{"compound": "MgNiSn4O10", "space_group": "P-1", "method": "ML-r²SCAN+U", "highest magnetic moment on any atom [μ_B]": 1.72}